Neural-network predictions for materials that may not exist (not first-principles results)

According to ML-r2SCAN+rVV10 with HSE06 band edges, F-43m CdS(110) on Pnma CaZrO3(001) has a VBM of CdS relative to CaZrO3 of 1.29 eV. At the ML-r2SCAN meta-GGA level, monoclinic Sr6LaMg5Zn5Au3 in P2_1/c shows a ħω_p of 2.55 eV.